Output of a DFT surrogate for real and hypothetical materials

ML-r²SCAN+rVV10 with HSE06 band edges run on 1L-MoSe₂/ruthenium dioxide (110) (remark: this method failed a lab check) finished: n-type Schottky barrier = 1.40 eV
ML-r²SCAN+rVV10 with HSE06 band edges run on 1L-SnS₂/molybdenum(110) (remark: this method failed a lab check) finished: n-type Schottky barrier = 0.98 eV
ML-r²SCAN+rVV10 with HSE06 band edges run on 1L-PtS₂/silver(110) (remark: this method failed a lab check) finished: n-type Schottky barrier = 0.77 eV
ML-r²SCAN+rVV10 with HSE06 band edges run on monolayer PdSe2 on Pd(111) (remark: this method failed a lab check) finished: n-type Schottky barrier = 1.03 eV
ML-r²SCAN+rVV10 with HSE06 band edges run on 1L-phosphorene/indium(001) (remark: this method failed a lab check) finished: n-type Schottky barrier = 0.35 eV
ML-r²SCAN+rVV10 with HSE06 band edges run on 1L-Sb₂Te₃/titanium ditelluride (remark: this method failed a lab check) finished: n-type Schottky barrier = 0.39 eV
ML-r²SCAN+rVV10 with HSE06 band edges run on 1L-h-BN/nickel disilicide (111) (remark: this method failed a lab check) finished: n-type Schottky barrier = 3.20 eV
ML-r²SCAN+rVV10 with HSE06 band edges run on monolayer α-In2Se3 (octahedral In down) on Pb(111) (remark: this method failed a lab check) finished: n-type Schottky barrier = -0.53 eV
ML-r²SCAN+rVV10 with HSE06 band edges run on 1L-MoSSe (S side down)/zirconium carbide (100) (remark: this method failed a lab check) finished: n-type Schottky barrier = 0.13 eV
ML-r²SCAN+rVV10 with HSE06 band edges run on 1L-HfS₂/rhodium(111) (remark: this method failed a lab check) finished: n-type Schottky barrier = 0.55 eV
ML-r²SCAN+rVV10 with HSE06 band edges run on monolayer ZrS2 on AuAl2(111) (remark: this method failed a lab check) finished: n-type Schottky barrier = 0.36 eV
ML-r²SCAN+rVV10 with HSE06 band edges run on monolayer arsenene on Cr(110) (remark: this method failed a lab check) finished: n-type Schottky barrier = 0.84 eV
ML-r²SCAN+rVV10 with HSE06 band edges run on 1L-PtSe₂/hafnium ditelluride (remark: this method failed a lab check) finished: n-type Schottky barrier = 0.80 eV
ML-r²SCAN+rVV10 with HSE06 band edges run on 1L-GaSe/dicalcium nitride (remark: this method failed a lab check) finished: n-type Schottky barrier = 0.59 eV
ML-r²SCAN+rVV10 with HSE06 band edges run on 1L-SnO/magnesium(10-10) (remark: this method failed a lab check) finished: n-type Schottky barrier = 1.48 eV
ML-r²SCAN+rVV10 with HSE06 band edges run on 1L-PtTe₂/ruthenium(10-10) (remark: this method failed a lab check) finished: n-type Schottky barrier = 1.10 eV